zirconium nitride bromide (ZrNBr) (P4/nmm, #129), sulfur on the bromine site, at the defect's most favorable μ limit | ML-r2SCAN+rVV10 with HSE06 band edges (remark: further charges may be stable) | formation energy (EF = Eg/2) 0.97 eV
Cd₂GeP₄Si (I4̄, #82), sodium on the cadmium site, at the defect's most favorable μ limit | ML-r2SCAN with HSE06 band edges (remark: further charges may be stable) | formation energy (EF = Eg/2) 0.61 eV
CuPS (Pnma, #62), fluorine in an interstitial position | an ML model of the study of a defect (r2SCAN, against HSE06's band edges) (remark: further charges may be stable) | defect formation energy at mid-gap under the most favorable growth conditions 1.59 eV
AgBe₂InS₄ (Pmn2₁, #31), sulfur vacancy, at the defect's most favorable μ limit | ML-r2SCAN with HSE06 band edges (remark: further charges may be stable) | formation energy (EF = Eg/2) 1.58 eV
Hg2BeTe3 (Cmc21), V on Be's site, in the growth that favours it most | ML-r2SCAN+rVV10 with HSE06 band edges (remark: further charges may be stable) | formation energy (EF = Eg/2) 0.88 eV
AgGaP₂Se₆ (P3̄1c, #163), chlorine on the selenium site, at the defect's most favorable μ limit | ML-r2SCAN+rVV10 with HSE06 band edges (remark: further charges may be stable) | formation energy (EF = Eg/2) 0.94 eV
GeSe₄Si (P2₁/c, #14), iron on the germanium site, at the defect's most favorable μ limit | ML-r2SCAN with HSE06 band edges (remark: further charges may be stable) | formation energy (EF = Eg/2) 0.72 eV
CsNaO₃Th (P1, #1), oxygen vacancy, at the defect's most favorable μ limit | ML-r2SCAN with HSE06 band edges (remark: further charges may be stable) | formation energy (EF = Eg/2) -0.13 eV
As₂CaRb₂Sr (P4̄m2, #115), interstitial calcium, at the defect's most favorable μ limit | ML-r2SCAN+rVV10 with HSE06 band edges (remark: further charges may be stable) | formation energy (EF = Eg/2) 0.62 eV
BNbO₄ (I4₁/a, #88), manganese on the boron site, at the defect's most favorable μ limit | ML-r2SCAN with HSE06 band edges (remark: further charges may be stable) | formation energy (EF = Eg/2) 1.01 eV
Ge₈SeTe₇ (R3m, #160), nitrogen on the tellurium site, at the defect's most favorable μ limit | ML-r2SCAN+rVV10 with HSE06 band edges (remark: further charges may be stable) | formation energy (EF = Eg/2) 2.10 eV
GeSiAs2 (P2/m), Si on As's site, in the growth that favours it most | ML-r2SCAN+rVV10 with HSE06 band edges (remark: further charges may be stable) | formation energy (EF = Eg/2) 0.87 eV
Be₃Cd₃S₂Se₁₁Sr₈ (P4mm, #99), selenium vacancy, at the defect's most favorable μ limit | ML-r2SCAN with HSE06 band edges (remark: further charges may be stable) | formation energy (EF = Eg/2) 1.45 eV
Y2PtO5 (C2/m), Pt vacancy, in the growth that favours it most | ML-r2SCAN with HSE06 band edges (remark: further charges may be stable) | formation energy (EF = Eg/2) 2.30 eV
Sn8Te7Se (R3m), Ni on Sn's site, in the growth that favours it most | ML-r2SCAN+rVV10 with HSE06 band edges (remark: further charges may be stable) | formation energy (EF = Eg/2) 0.82 eV
Al₂As₃In (Cc, #9), magnesium on the indium site, at the defect's most favorable μ limit | ML-r2SCAN+rVV10 with HSE06 band edges (remark: further charges may be stable) | formation energy (EF = Eg/2) 0.16 eV
ScNpO4 (I41/amd), interstitial Np, in the growth that favours it most | ML-r2SCAN with HSE06 band edges (remark: further charges may be stable) | formation energy (EF = Eg/2) 2.90 eV
pyrochlore neodymium zirconium oxide, niobium on the zirconium site | an ML model of the study of a defect (r2SCAN, against HSE06's band edges) (remark: further charges may be stable) | defect formation energy at mid-gap under the most favorable growth conditions -0.40 eV
PdSbY (F4̄3m, #216), sulfur on the antimony site, at the defect's most favorable μ limit | ML-r2SCAN with HSE06 band edges (remark: further charges may be stable) | formation energy (EF = Eg/2) 2.04 eV
yttrium(III) fluoride (YF₃) (P6₃/m, #176), hydrogen in an interstitial position, at the defect's most favorable μ limit | ML-r2SCAN with HSE06 band edges (remark: further charges may be stable) | formation energy (EF = Eg/2) 1.78 eV
HgAl2Te2S2 (C2), Be on Al's site | an ML model of the study of a defect (r2SCAN+rVV10, against HSE06's band edges, with one trapped carrier's self-interaction removed) (remark: further charges may be stable) | defect formation energy at mid-gap under the most favorable growth conditions 0.79 eV
Al7BN8 (Cm), interstitial As | an ML model of the study of a defect (r2SCAN, against HSE06's band edges) (remark: further charges may be stable) | defect formation energy at mid-gap under the most favorable growth conditions 5.80 eV
Zn8Al15MoO32 (R-3m), Al on Mo's site, in the growth that favours it most | ML-r2SCAN with HSE06 band edges (remark: further charges may be stable) | formation energy (EF = Eg/2) 0.70 eV
aluminium orthoborate (AlBO₃) (C2/c, #15), hydrogen in an interstitial position | an ML model of the study of a defect (r2SCAN+rVV10, against HSE06's band edges) (remark: further charges may be stable) | defect formation energy at mid-gap under the most favorable growth conditions 2.69 eV
Mg2CdZnSe4 (I-42m), Ni on Mg's site, in the growth that favours it most | ML-r2SCAN+rVV10 with HSE06 band edges (remark: further charges may be stable) | formation energy (EF = Eg/2) 0.60 eV
S₂Se₄Si₂Sn (P1, #1), nitrogen on the sulfur site, at the defect's most favorable μ limit | ML-r2SCAN+rVV10 with HSE06 band edges (remark: further charges may be stable) | formation energy (EF = Eg/2) 2.34 eV
GeLiSe₂ (P1̄, #2), antimony on the selenium site, at the defect's most favorable μ limit | ML-r2SCAN with HSE06 band edges (remark: further charges may be stable) | formation energy (EF = Eg/2) 1.09 eV
silver indium tungsten oxide (AgInW₂O₈) (P2/c, #13), fluorine on the oxygen site, at the defect's most favorable μ limit | ML-r2SCAN with HSE06 band edges (remark: further charges may be stable) | formation energy (EF = Eg/2) 0.88 eV
RaS₃Sr₂ (P2₁, #4), sulfur vacancy, at the defect's most favorable μ limit | ML-r2SCAN+rVV10 with HSE06 band edges (remark: further charges may be stable) | formation energy (EF = Eg/2) -0.78 eV
AlCaSbTe (R3m, #160), indium on the calcium site, at the defect's most favorable μ limit | ML-r2SCAN+rVV10 with HSE06 band edges (remark: further charges may be stable) | formation energy (EF = Eg/2) 0.82 eV
GaNbO₆Sr₂ (I4/m, #87), niobium vacancy, at the defect's most favorable μ limit | ML-r2SCAN with HSE06 band edges (remark: further charges may be stable) | formation energy (EF = Eg/2) 3.00 eV
P₂S₆Zr (P4₂/m, #84), oxygen on the sulfur site, at the defect's most favorable μ limit | ML-r2SCAN with HSE06 band edges (remark: further charges may be stable) | formation energy (EF = Eg/2) 0.42 eV